The following values are all machine-learning estimates of the named functional's results, rather than calculations or measurements. Some random noise has been added.

The entry for one Cl atom in an interstitial position attached to the Te3V complex in Si (remark: all defects neutral) records the ML-estimated HSE06 interstitial trapping energy as about 2.84 eV.
As for litharge-type SnO with an interstitial W atom sitting right next to substitutional Zr on the Sn site, the pair binding strength (energy by which the neutral pair lies below its separate neutral constituents) with ML-estimated HSE06 comes out at about -0.9 eV.
[ML-estimated HSE06] The pair binding energy (energy of the isolated neutral defects minus that of the neutral pair) for the Se_Si substitutional defect adjacent to the Ni_Si substitutional defect in SiGe is 1.4 eV.
If ML-estimated HSE06 is used for an extra Mo atom between lattice sites bound to the vacancy-dopant cluster Te4V in silicon, the resulting capture energy (drop in energy on adding one neutral interstitial to the neutral cluster) is 0.2 eV.
In the case of Si containing an interstitial N atom attached to a vacancy whose nearest neighbours include one Sb (remark: all defects neutral), the incremental interstitial binding energy from ML-estimated HSE06 is about 3.68 eV.
The short answer is that the ML-estimated HSE06 trap binding energy (last interstitial only, all species neutral, positive if trapped) for the Na interstitial bound to a vacancy decorated with four Se on adjacent substitutional sites in germanium is 1.84 eV.
What does ML-estimated HSE06 give for the pairing energy (isolated neutral defects minus neutral pair, positive if bound) of the Hf monovacancy in the first coordination shell of an interstitial C atom in monoclinic HfO2? 7.9 eV.
In this work, the pair binding energy (neutral charge states, negative if unbound) for the N_As substitutional defect as a nearest neighbour of the Ba-on-Al substitution in AlAs (F-43m) at the ML-estimated HSE06 level is 1.44 eV.
For reference, the ML-estimated r2SCAN relaxed work of separation (impurity left on the energetically preferred surface) for a film of Ir(111) on baddeleyite-type ZrO2(-111) with P at a coverage of 0.71 ML at the interface (remark: not checked against measurements) is 0.5 J/m².
ML-estimated HSE06 puts the pairing energy (isolated neutral defects minus neutral pair, positive if bound) for the nearest-neighbour pair of substitutional Sn on the Hf site and a single Ni interstitial in monoclinic HfO2 at 0.8 eV.
For the segregation energy (dopant energy at the best interface site minus that inside the semiconductor) of a substitutional Si atom at the interface between AuGa and Ge(110) (remark: an idealized interface), ML-estimated r2SCAN yields about 0.22 eV.
Within ML-estimated HSE06, the pair dissociation energy (energy needed to split the neutral pair into isolated neutral defects) for ZrSiO4 with a single Mn interstitial sitting right next to W substituting for Zr comes to 5.0 eV.
As for the Te_Si substitutional defect at the interface of ZrSi2 (C49) on Si(110) (remark: an idealized interface), the best-site segregation energy with ML-estimated r2SCAN comes out at -2.39 eV.
For the 1NN complex of As occupying one S site with one Al atom adsorbed on the sheet in monolayer WS2, the association energy (energy released on pairing, with all species neutral) at the ML-estimated HSE06 level of theory is 1.9 eV.
Note that the ML-estimated HSE06 defect-pair binding energy for a complex of B substituting for Si and As substituting for N at nearest-neighbour separation in β-Si3N4 (remark: all defects neutral) is 1.96 eV.
For Li substituting for B directly beside a vacancy left by a missing N atom in bulk hexagonal BN, we find the ML-estimated HSE06 neutral-pair binding energy to be 6.3 eV.
System: interstitial Cr and substitutional Cu on the Si site side by side in silicon; functional: ML-estimated HSE06; defect binding energy (pair and separate parts all uncharged, positive means bound): 2.4 eV.
This section concerns the vacancy-centred PAl3V cluster in silicon, whose total complex binding energy (summed formation energies of the neutral constituents minus that of the neutral cluster) in ML-estimated HSE06 is 5.0 eV.
